# ML estimates for known or invented materials (not first-principles results)

formula  symmetry  case  method  formation energy of a pair of neighbouring anti-site defects [eV]
BaCuTa$_{2}$O$_{7}$  Pnma  Cu/Ta site exchange, charge: 0  ML-r²SCAN  2.0